AlZn6AgTe2S6 (space group Cm) by ML-r²SCAN => bulk modulus 65 GPa